| Compound | Space group | System | Functional | Remark | Result |
|---|---|---|---|---|---|
| cubic Si(SeO₃)₂ | #205 | vacant oxygen site | ML-DD-RSH-CAM | further charges may be stable | transition level above valence band (+1/0) 3.75 eV |
| Ni | Fm-3m | dilute Sc solute | ML-r2SCAN | - | heat of solution from its element -0.78 eV |